Neural-network predictions for real and hypothetical materials (not first-principles results)

With ML-r2SCAN, we obtain for ordered Hg0.2Cd0.8S [I4/m] an elastic constant (C33) of 126 GPa.
Calculations on NbIrCu4 intermetallic [C2/m] with ML-r2SCAN yield an elastic constant (C33) of 328 GPa.
Calculations on Nb6MgZn [P6/mmm] with ML-r2SCAN yield an elastic constant (C33) of 224 GPa.
With ML-r²SCAN+rVV10, we obtain for Ba4RhPt intermetallic [C2/m] an elastic constant (C33) of 26 GPa.
Calculations on LaRhIn5 intermetallic [P4/mmm] with ML-r2SCAN yield an elastic constant (C33) of 128 GPa.
Calculations on CrWMn intermetallic [Imma] with ML-r2SCAN yield an elastic constant (C33) of 363 GPa.
Calculations on SiH3I [P21/c] with ML-r²SCAN+rVV10 yield an elastic constant (C33) of 14 GPa.
With ML-r²SCAN+U, we obtain for SrCo3P4O14 [P2_1/c] an elastic constant (C33) of 173 GPa.
With ML-r2SCAN, we obtain for NaRhIrP (sodium rhodium iridium phosphide) [Cmm2] an elastic constant (C33) of 156 GPa.
With ML-r²SCAN+rVV10, we obtain for C13H16N [Cc] an elastic constant (C33) of 16 GPa.
Calculations on Ti3Ru2Al intermetallic [C2] with ML-r2SCAN yield an elastic constant (C33) of 303 GPa.
With ML-r2SCAN, we obtain for ZnTa4Ba3Te4O22 [P-1] an elastic constant (C33) of 113 GPa.
With ML-r2SCAN, we obtain for Ba5AuO (barium gold oxide) [C2/c] an elastic constant (C33) of 22 GPa.
With ML-r2SCAN, we obtain for La6NiSe2 (lanthanum nickel selenide) [P-62m] an elastic constant (C33) of 76 GPa.
Calculations on La2In11Si4Pd11Rh2 [Cm] with ML-r2SCAN yield an elastic constant (C33) of 164 GPa.
Calculations on Pt8Te (platinum telluride) [I4/mmm] with ML-r2SCAN yield an elastic constant (C33) of 281 GPa.